ML-DFT (r2SCAN) gives the (102) surface of YSCl (space group P21/m) a surface formation energy of 0.31 J/m^2.